Estimates, from a fitted model

ML-estimated Debye temperature [K]
KAl₃W₂O₁₄H₆: 430
Fe₃Lu₂O₅: 345
NaGe2As2: 245
Be3Al2Ge6O18: 602
Ba2Y(ZnO2)4: 376
MgZnPr0.2Sc3.8O8: 605
Zn₄KAs₃: 232
Mn₂BRh: 424